GaP(110)/hexagonal GaN(10-10) interface | ML-r2SCAN+rVV10 with HSE06 band edges | valence offset (film less substrate) 1.19 eV
R3c BiAlO3(11-20) on F-43m AlAs(100), fit 2 | ML-r2SCAN+rVV10 with HSE06 band edges | valence offset (film less substrate) -2.40 eV
InNbO4(010)/Y3GaO6(110) interface | ML-r2SCAN+rVV10 with HSE06 band edges | valence offset (film less substrate) -0.59 eV
IrF3(01-12)/MgTe(10-10) interface | ML-r2SCAN+rVV10 with HSE06 band edges | valence offset (film less substrate) -0.23 eV
ZrOS(110)/Te2O5(10-1) interface, fit 4 | ML-r2SCAN+rVV10 with HSE06 band edges | valence offset (film less substrate) 1.42 eV
Fm-3m SrF2(111) on I-42d AgAlTe2(101) | ML-r2SCAN+rVV10 with HSE06 band edges | valence offset (film less substrate) -4.94 eV
Fm-3m Mg2Ge(110) on F-43m AlAs(110) | ML-r2SCAN+rVV10 with HSE06 band edges | valence offset (film less substrate) 1.03 eV
LiBr(110)/AlSb(110) interface | ML-r2SCAN+rVV10 with HSE06 band edges | valence offset (film less substrate) -3.52 eV
Gd3NbO7(100)/TiCoSb(110) interface | ML-r2SCAN+rVV10 with HSE06 band edges (remark: 4f levels left out) | valence offset (film less substrate) -3.30 eV
SrMg2Bi2(0001)/rhombohedral Ga2O3(0001) interface | ML-r2SCAN+rVV10 with HSE06 band edges | valence offset (film less substrate) 4.45 eV
NaO(0001)/AlInN2(100) [wurtzite (11-20)] interface | ML-r2SCAN+rVV10 with HSE06 band edges | valence offset (film less substrate) -0.77 eV
La2O2Te(101)/AgAlS2(101) interface | ML-r2SCAN+rVV10 with HSE06 band edges | valence offset (film less substrate) 1.66 eV